Surrogate-model predictions

| Crystal | Space group | Case | Theory | Remark | Result |
|---|---|---|---|---|---|
| 4H-SiC | - | diffusion of the S(Si)-V(Si) complex, q=+2 | estimated r2SCAN | - | migration barrier 6.35 eV |
| tetragonal GeO2 | - | complex of Fe replacing Ge and N in an interstitial position | ML-estimated HSE06 | shallow levels aren't counted | transition level below conduction band (+3/+2) 3.54 eV |
| InGaZnO4 | P2/m | B on Zn's site next to Sn on Zn's site, an ordered alloy | ML-HSE06 | - | binding energy (positive if they attract) (B_Zn(+1) + Sn_Zn(+1) + e⁻ → B_Zn–Sn_Zn(+1)) 0.25 eV |
| ZnO | - | complex of Ag replacing Zn and Ti replacing Zn | estimated HSE06 | - | binding energy (positive if they attract) (between neutral defects) 2.25 eV |
| GaAs | - | complex of Ti replacing Ga and Co in an interstitial position | estimated HSE06 | - | binding energy (positive if they attract) (Ti_Ga(0) + Co_i(+1) + e⁻ → Ti_Ga–Co_i(0)) 0.17 eV |
| C | Fd-3m | As migration by the vacancy mechanism, diamond-cubic, on C's site, paired with a vacancy of C, charge -2 | ML-predicted r2SCAN | - | migration barrier 7.63 eV |
| rutile TiO2 | - | interstitial vanadium diffusion, q=+3 | estimated r2SCAN | - | migration barrier 1.02 eV |
| baddeleyite-type HfO2 | - | complex of In replacing Hf and Co in an interstitial position | ML-predicted HSE06 | shallow levels aren't counted | transition level above valence band (-1/-2) 5.2 eV |
| diamond cubic Si | Fd-3m | As on Si's site next to interstitial Mn | ML-estimated HSE06 | shallow levels aren't counted | transition level above valence band (+2/+1) 0.58 eV |
| α-quartz SiO2 | P3_221, No. 154 | complex of a vacancy on the Si sublattice and Cu in an interstitial position | ML-HSE06 | shallow levels aren't counted | transition level below conduction band (-1/-2) 2.76 eV |
| 2H-WSe2 | - | complex of C replacing W and Si replacing W | ML-estimated HSE06 | - | binding energy (positive if they attract) (Fermi level at mid-gap) 0.3 eV |
| wurtzite AlN | P63mc | Ag on Al's site next to O on N's site | ML-predicted HSE06 | - | binding energy (positive if they attract) (Ag_Al(-2) + O_N(+1) → Ag_Al–O_N(-1)) 2.02 eV |
| zinc-blende Si0.5Ge0.5 | F-43m, No. 216 | complex of Ca replacing Ge and Ni replacing Si, compositionally ordered alloy | ML-estimated HSE06 | - | binding energy (positive if they attract) (Ca_Ge(-1) + Ni_Si(-1) → Ca_Ge–Ni_Si(-2)) 0.76 eV |
| BeO | P63mc | As migration by the vacancy mechanism, wurtzite, on O's site, paired with a vacancy of O, charge +3 | ML-predicted r2SCAN | - | migration barrier 2.84 eV |
| MgO | Fm-3m | interstitial Na next to interstitial vanadium (V, which isn't a vacancy) | surrogate HSE06 | - | binding energy (positive if they attract) (Na_i(+1) + vanadium_i(+1) → Na_i–vanadium_i(+2)) -0.18 eV |
| GaN | - | complex of F replacing N and Sn replacing Ga | ML-HSE06 | - | binding energy (positive if they attract) (F_N(+2) + Sn_Ga(+1) → F_N–Sn_Ga(+3)) -1.38 eV |
| Y2O3 | Ia-3 | Pt migration by the interstitial mechanism, bixbyite, charge +4 | surrogate HSE06 | - | migration barrier 2.05 eV |
| θ-Al2O3 | - | diffusion of the Ba(Al)-V(Al) complex, q=-4 | ML-r2SCAN | - | migration barrier 3.07 eV |
| ordered Hf0.5Zr0.5O2 | Pc, No. 7 | complex of C replacing Zr and N replacing O, compositionally ordered alloy | ML-predicted HSE06 | - | binding energy (positive if they attract) (C_Zr(0) + N_O(-1) → C_Zr–N_O(-1)) 1.08 eV |
| rutile SnO2 | - | complex of Ca replacing Sn and N replacing O | estimated HSE06 | - | binding energy (positive if they attract) (Ca_Sn(-1) + N_O(+4) → Ca_Sn–N_O(+3)) 3.98 eV |
| tetragonal ZrO2 | - | Ag(i) migration, q=+2 | surrogate r2SCAN | - | migration barrier 1.91 eV |
| Pt | - | diffusion of the Cr(Pt)-V(Pt) complex | estimated r2SCAN | - | migration barrier 1.3 eV |
| Rh | Fm-3m | Y migration by the vacancy mechanism, fcc, on Rh's site, paired with a vacancy of Rh | estimated r2SCAN | - | migration barrier 2.07 eV |
| CuAu-I ordered In0.5Ga0.5As | P-4m2, No. 115 | complex of Mo replacing In and Na replacing Ga, compositionally ordered alloy | ML-predicted HSE06 | - | binding energy (positive if they attract) (Mo_In(+1) + Na_Ga(-1) → Mo_In–Na_Ga(0)) 0.54 eV |